Estimates for ideal, clean interfaces

When a CoAl(110)/CoSi2(111) stack is calculated with estimated r2SCAN+rVV10 (remark: this method has passed no lab check, and failed one on pairs that react), the work of separation is 3.7 J/m².
When R-3m Bi3Se4(0001) on F-43m GaN(110) is calculated with estimated r2SCAN+rVV10 (remark: this method failed a lab check: work of separation), the work of separation is 0.4 J/m².